Machine-learning estimates, not calculations

estimated HSE06 predicts that the (N_{O}–Li_{Al}) defect complex in sapphire (Al2O3) has an Eb (positive if bound) for Li_{Al}^0 + N_{O}^+2 ⇌ (Li_{Al}–N_{O})^+2 of 3.73 eV.
ML-predicted HSE06 gives the (Li_{i}–Y_{Hf}) defect complex in monoclinic HfO2 (remark: shallow levels aren't counted) an acceptor ionization energy (0/−1) of 5.58 eV.
ML-estimated HSE06 gives the (K_{i}–Au_{C}) defect complex in 4H-SiC [P63mc, #186] (remark: shallow levels aren't counted) a (+1/0) charge transition level above the VBM of 1.07 eV.
ML-HSE06 gives the (Sb_{Ga}–Be_{Ga}) defect complex in monoclinic Ga2O3 (remark: shallow levels aren't counted) a (+1/−1) charge transition level above the VBM of 3.77 eV.
ML-predicted HSE06 gives Te on As's site next to interstitial Cu in zinc-blende GaAs [F-43m] an Eb (positive if bound) for Te_{As}^+1 + Cu_{i}^-1 ⇌ (Te_{As}–Cu_{i})^0 of 0.54 eV.
surrogate HSE06 gives the (Sc_{Si}–Li_{Si}) defect complex in alpha-quartz SiO2 (remark: shallow levels aren't counted) a (0/−1) charge transition level below the CBM of 5.46 eV.
estimated HSE06 predicts that the (Zn_{Si}–Pd_{Si}) defect complex in Si has an Eb (positive if bound) for n-type limit, EF = Ec of 0.55 eV.
ML-estimated HSE06 predicts that the (Br_{O}–Be_{Hf}) defect complex in ordered Hf0.5Zr0.5O2 [Pc, #7] (long-range-ordered alloy) has an Eb (positive if bound) for Be_{Hf}^-2 + Br_{O}^-1 ⇌ (Be_{Hf}–Br_{O})^-3 of 1.19 eV.
surrogate HSE06 gives the (Sc_{Mo}–O_{S}) defect complex in 2H-MoS2 [P63/mmc, #194] an Eb (positive if bound) for neutral pair from neutral constituents of 0.62 eV.